crystal; space group; theory; bulk modulus K [GPa]
Ta4Al9Si4PC2; R3m; ML-r²SCAN; 142
Pt5Pd6Zn9Sr6Ba9; Cm, #8; ML-r²SCAN; 33.9